Machine-learning estimates, not calculations

ML-HSE06 gives a complex of an oxygen interstitial and a silicon interstitial (O_i–Si_i) in quartz (silicon(IV) oxide) (P3221) (remark: shallow levels aren't counted) a transition level ε(+2/+1) measured down from the CBM of 6.49 eV.
ML-HSE06 predicts that a complex of a tungsten substitutional on zirconium and iron at an interstitial site (W_Zr–Fe_i) in m-zirconium(IV) oxide (remark: shallow levels aren't counted) has a transition level ε(0/−1) measured down from the CBM of 0.57 eV.